ML estimates:

Within ML-r2SCAN+rVV10 with HSE06 band edges, Au(001) on WO3(010) (monoclinic tungsten trioxide structure) is found to have an electron barrier of 0.17 eV.

Pt(001) bonded to KCl(001) was studied in ML-r2SCAN+rVV10 with HSE06 band edges, where its electron barrier equals 3.32 eV.

Cu$_{3}$Au(111) bonded to KBr(001) was studied in ML-r2SCAN+rVV10 with HSE06 band edges, where its electron barrier equals 2.59 eV.

V(110) bonded to ZnAl$_{2}$O$_{4}$(001) was studied in ML-r2SCAN+rVV10 with HSE06 band edges, where its electron barrier equals 1.70 eV.